Estimates, from a fitted model

# ML-estimated atomic volume Ω [Å^3]; ML-estimated bulk modulus [gigapascals]
terbium scandium indium sulfide (Tb2ScInS6) is 21.4 80
MgSi2B2O8 (Pnma) is 9.95 130
barium zinc zirconium oxide (BaZnZrO4) (Fdd2) is 14.44 120
BaY0.53Dy0.47Mn2O5 is 13.05 130
CuZnP4O12 is 11.68 56
LaPSe is 24.5 72
TiAsO4F is 12.43 66
cesium zinc sulfide (Cs2Zn3S4) is 25.8 31
LiBa4(AlN2)3 is 16.56 90
Y2Cr3O12 is 15.74 44
cesium zinc hafnium sulfide (Cs2Zn3Hf2S8) is 25.9 28
sodium nickel rhodium fluoride (Na2NiRhF7) is 12.40 58
TbAl3 intermetallic is 19.54 75
PrNd2BrO4 is 17.88 80
SnH6C5Br4ClO2 is 17.35 10
potassium dysprosium selenide (KDySe2) is 28.7 40